Estimates for ideal, clean interfaces

According to ML-r2SCAN+rVV10, marcasite-type nickel diantimonide (110) covered by pyrite-type copper disulfide (110) has a work of separation per unit area of 1.28 J/m^2. At the ML-r2SCAN+rVV10 level, tetragonal copper dialuminide (110) covered by tetragonal tin (100) shows a work of separation per unit area of 1.39 J/m^2.